Formula & Space group & System & Functional & Remark & Result \\
\hline
V2MoPt & P4/mmm & - & ML-r2SCAN & - & enthalpy of formation -0.34 eV atom⁻¹ \\
Sn5C & Pmma & tin vacancy migration, path: the easiest & ML-r²SCAN on a learned potential's paths & - & diffusion energy barrier 0.36 eV \\
cubic Cu3VS4(110) on a TiO2(100) [P42/mnm] substrate & - & - & ML-r²SCAN+rVV10 & this method failed a lab check & W_sep 0.59 J m-2 \\
melt-quenched amorphous GeO2-ZrO2-TiO2 (35 mol% ZrO2 and 12 mol% TiO2, balance GeO2) & - & - & ML-r2SCAN & a learned potential made the glass & ε_s 12.6 \\
BaV2F12 & C2 & - & ML-r²SCAN+rVV10 & - & hole effective mass 22.7 mₑ \\
melt-quenched amorphous SiO2-Ta2O5-P2O5 (molar ratio 66.7:18:15.3) & - & - & ML-r²SCAN+rVV10 & a learned potential made the glass & elastic modulus 66 GPa \\
Ia-3 In2O3(100) on Pnma Ca2Sn(100) & - & - & ML-r²SCAN+rVV10 & this method failed a lab check & W_sep 2.86 J m-2 \\
CuSbTe & P1 & - & ML-r2SCAN & - & predicted band gap 0.00 eV \\
Sb4Te12RuSe3 & P-1 & at T = 300 K & ML-r²SCAN+rVV10 & - & lattice contribution to thermal conductivity in the isotopically pure limit 1.11 W m-1 K-1 \\
Nd3Co3Ga & Cmcm & - & ML-r2SCAN & 4f levels left out & predicted band gap 0.00 eV \\
ZrSn2O6 & Fddd & (100) slab & an ML model of the study of adsorption in HSE06 (starting from r²SCAN+rVV10's structures) & - & E_ads of CO (HSE06) -0.51 eV \\
Fr2Ba4H10Pd2Pt & C2/c & - & ML-r²SCAN+rVV10 & - & hole effective mass 1.72 mₑ \\
Y2TlMgCl6 & R3 & - & ML-r²SCAN+U+rVV10 & - & hole effective mass 5.1 mₑ \\
LaCo2GeN & Cmcm & - & ML-HSE06 & - & predicted band gap 0.00 eV \\
CuAg4Sb & Cmmm & (041) surface & ML-r2SCAN & - & work function Φ 4.43 eV \\
V5Si3 on a ZnO(0001) substrate & - & - & ML-r2SCAN & - & specific interfacial energy 0.33 J m-2 \\